{"compound": "glassy Ga13Ge30Te10Se47 (at.%)", "method": "ML-r2SCAN+D3", "remark": "a learned potential made the glass", "ΔE_form [eV per atom]": -0.2}